Estimated by a model fitted to DFT

AgMg(110) on Ca-ended CaTiO3(010) (orthorhombic perovskite structure)
functional: estimated r2SCAN+rVV10
remark: this method failed a lab check: a work of adhesion's change between two substrates
ideal work of separation: 0.95 J m-2

interface between Sc(0001) and Ta-terminated TaN(0001) (tungsten carbide structure)
functional: estimated r2SCAN+rVV10
remark: this method has passed no lab check, and failed one on pairs that react
ideal work of separation: 4.17 J m-2

rhombohedral SbI3(0001) deposited on trigonal MgI2(0001)
functional: estimated r2SCAN+rVV10
ideal work of separation: 0.21 J m-2

tetragonal ScVO4(101) deposited on rhombohedral MoS2(0001)
functional: estimated r2SCAN+rVV10
ideal work of separation: 0.43 J m-2

tetragonal BaNb4O6(001) deposited on orthorhombic VB(010)
functional: estimated r2SCAN+rVV10
ideal work of separation: 4.55 J m-2

cubic RuAl(111) deposited on cubic Laves phase PrPt2(111)
functional: estimated r2SCAN+rVV10
ideal work of separation: 4.14 J m-2

cubic Co2MnSi(211) deposited on cubic ZrIr3(100)
functional: estimated r2SCAN+rVV10
ideal work of separation: 4.85 J m-2

cubic LaPt2(100) deposited on β-WP2(021)
functional: estimated r2SCAN+rVV10
ideal work of separation: 2.78 J m-2

P63/mmc AuSn(10-10) on P4/mmm FePd(001)
functional: estimated r2SCAN+rVV10
ideal work of separation: 2.58 J m-2

Fm-3m Co(111) on R-3m Bi2Se3(0001)
functional: estimated r2SCAN+rVV10
remark: this method failed a lab check: work of separation
ideal work of separation: 1.15 J m-2

Pm-3m TiIr3(100) on Pm-3m PdCu3(111)
functional: estimated r2SCAN+rVV10
ideal work of separation: 4.24 J m-2

L12 VRh3(111) deposited on cubic Yb(111)
functional: estimated r2SCAN+rVV10
ideal work of separation: 3.22 J m-2

hexagonal PdTe(10-11) deposited on trigonal TiSe2(0001)
functional: estimated r2SCAN+rVV10
ideal work of separation: 0.5 J m-2

orthorhombic Sb2S3(100) deposited on tetragonal SrMoO4(001)
functional: estimated r2SCAN+rVV10
ideal work of separation: 0.26 J m-2

cubic CsF(100) deposited on orthorhombic BiInO3(110)
functional: estimated r2SCAN+rVV10
ideal work of separation: 0.48 J m-2

Fm-3m YN(100) on Cmc21 BaZnF4(010)
functional: estimated r2SCAN+rVV10
ideal work of separation: 0.62 J m-2

cementite-type Cr3C(011) deposited on orthorhombic CaTiO3(100)
functional: estimated r2SCAN+rVV10
remark: this method failed a lab check: work of separation
ideal work of separation: 2.6 J m-2

Pm-3n Mo3Ga(100) on Pm-3m RuAl(111)
functional: estimated r2SCAN+rVV10
ideal work of separation: 5.62 J m-2

interface between Ce(001) and Sc2O3(110) (bixbyite structure)
functional: estimated r2SCAN+rVV10
remark: this method failed a lab check: a work of adhesion's change between two substrates
ideal work of separation: 1.41 J m-2

body-centered tetragonal In(110) deposited on orthorhombic Ag3PSe4(010)
functional: estimated r2SCAN+rVV10
remark: this method failed a lab check: work of separation
ideal work of separation: 0.6 J m-2

orthorhombic YGe3(010) deposited on tetragonal YSi2(001)
functional: estimated r2SCAN+rVV10
ideal work of separation: 2.48 J m-2

tetragonal Nb3Si(100) deposited on cubic Li3Sb(100)
functional: estimated r2SCAN+rVV10
remark: this method failed a lab check: work of separation
ideal work of separation: 1.79 J m-2

rutile RuO2(101) deposited on hexagonal LaZn5(0001)
functional: estimated r2SCAN+rVV10
ideal work of separation: 2.78 J m-2

ε-ZnO2H2(001) deposited on trigonal SiO2(10-11)
functional: estimated r2SCAN+rVV10
ideal work of separation: 1.96 J m-2

tetragonal CaO2(001) deposited on orthorhombic Si2N2O(010)
functional: estimated r2SCAN+rVV10
ideal work of separation: 2.18 J m-2

cubic LaS(100) deposited on trigonal SrZn2P2(0001)
functional: estimated r2SCAN+rVV10
remark: this method failed a lab check: work of separation
ideal work of separation: 0.96 J m-2

monoclinic CuAl(001) deposited on L21 Co2FeAl(111)
functional: estimated r2SCAN+rVV10
ideal work of separation: 3.93 J m-2

hexagonal WB2(0001) deposited on rock-salt MgO(100)
functional: estimated r2SCAN+rVV10
remark: this method failed a lab check: work of separation
ideal work of separation: 1.04 J m-2

CsCl-type SmRh(100) deposited on orthorhombic Ca2Sn(100)
functional: estimated r2SCAN+rVV10
remark: this method failed a lab check: work of separation
ideal work of separation: 2.22 J m-2

cubic YPt3(111) deposited on tetragonal PbClF(001)
functional: estimated r2SCAN+rVV10
remark: this method failed a lab check: work of separation
ideal work of separation: 0.83 J m-2

interface between Pb(111) and ZnTiO3(0001) (ilmenite structure)
functional: estimated r2SCAN+rVV10
remark: this method failed a lab check: a work of adhesion's change between two substrates
ideal work of separation: 0.66 J m-2

hexagonal Ti2GaC(0001) deposited on WC-type MoP(0001)
functional: estimated r2SCAN+rVV10
ideal work of separation: 4.93 J m-2